Machine-learning estimates, not calculations

Crystal  Functional  Remark  Work of separation W_sep [J/m^2]
Fd-3m ZrMo2(110) on P4/mmm NbIr(110)  estimated r²SCAN+rVV10  -  5.06
I4/mmm Gd2BiO2(103) on P63/mmc Co(10-10)  estimated r²SCAN+rVV10  -  2.11
cubic TiIr3(110)/double perovskite Ca3WO6(001) interface  estimated r²SCAN+rVV10  this method failed a lab check: work of separation  1.96
orthorhombic SrCO3(101)/cubic RbI(100) interface  estimated r²SCAN+rVV10  -  0.54
orthorhombic ScSi(001)/cubic BeSe(100) interface  estimated r²SCAN+rVV10  this method failed a lab check: work of separation  1.39
Pnma BaCeO3(010) on I-42d MgGeAs2(001)  estimated r²SCAN+rVV10  -  1.03
P63/mmc Ta2AlC(0001) on Fm-3m Li3Sb(110)  estimated r²SCAN+rVV10  this method failed a lab check: work of separation  2.45
Ca(001) on a ZrO2-terminated BaZrO3(001) (cubic perovskite structure) substrate  estimated r²SCAN+rVV10  this method failed a lab check: a work of adhesion's change between two substrates  1.01
low-temperature CrI3(0001)/CaFe2O4-type SrY2O4(100) interface  estimated r²SCAN+rVV10  -  0.35
tetragonal TaP(001)/D0a Cu3Al(001) interface  estimated r²SCAN+rVV10  -  4.2
orthorhombic SrSnO3(001)/cubic GaAs(110) interface  estimated r²SCAN+rVV10  -  1.44
monoclinic Sr2Ru3O10(100)/α-Ta(110) interface  estimated r²SCAN+rVV10  -  4.1
Fm-3m Ag(110) on Immm RbO(013)  estimated r²SCAN+rVV10  this method failed a lab check: work of separation  0.38
cubic LaPd3(100)/β-MoTe2(001) interface  estimated r²SCAN+rVV10  -  1.36
hexagonal ScTe(10-10)/hexagonal Hf5Ge3(0001) interface  estimated r²SCAN+rVV10  -  1.43
hexagonal Hf5Ge3(10-11)/rhombohedral RbTmS2(10-14) interface  estimated r²SCAN+rVV10  this method failed a lab check: work of separation  1.64